Estimated by a model fitted to DFT

Q: What does estimated HSE06 give for Co at a C site next to the C vacancy in 4H-SiC (remark: shallow levels aren't counted)?
A: The transition level below conduction band (0/-1) is 1.16 eV.